Q: What does ML-DFT-r2SCAN give for Ca3Au4Ge2 (No. 12)?
A: The reflectivity at 450 nm is 52 %.

Task: estimate the ML-DFT-r2SCAN result for Zr3ZnAl (Cmcm).
Answer: reflectivity at 450 nm 55 %

Q: What does ML-DFT-r2SCAN give for La2AuNa3 (No. 25)?
A: The reflectivity at 450 nm is 56 %.

Q: What does ML-DFT-r2SCAN give for ScWSi (No. 62)?
A: The reflectivity at 450 nm is 49 %.